Approximate values: calculated results with some random noise added.

Question: For Hf5Ga3 deposited on AlN (0001) (remark: this method failed its lab check), what is the p-SBH in approximate r2SCAN with HSE06 band edges? Answer: 2.86 eV.
[approximate r2SCAN+rVV10 with HSE06 band edges] The VBO (WSi2N4 − LaOCl) for 1L-LaOCl/1L-WSi2N4 (remark: this method failed a lab check: barrier for holes) is 2.3 eV.
Property: pairing energy for Li_{Ga}^{0} + Mn_{Ga}^{+1} ⇌ (Li_{Ga}–Mn_{Ga})^{+1} (positive means attraction); system: the Mn–Li complex (Mn_{Ga}–Li_{Ga}) in gallium nitride; approximate r²SCAN value: 0.87 eV.
The energy of segregation to the interface from within Si0.5Ge0.5 that approximate HSE assigns to Sb in place of Ge or Si at the interface of Si0.5Ge0.5 on Si(111) (1.95×10¹⁴ per cm²) (remark: the alloy is an ordered stand-in) is about -0.03 eV.
Entry for Pnnm FeSe2 (010) grown on P4_12_12 SiO2 (100): approximate r2SCAN+rVV10 with HSE06 band edges CBO (FeSe2 − SiO2) = -2.3 eV.
With exchange and correlation described by approximate r²SCAN, the energy of segregation to the interface from within In0.5Al0.5As for In0.5Al0.5As on (001) In0.5Ga0.5As with N substitution for As at the interface (0.72×10¹⁴ cm⁻²) is about 0.0 eV.
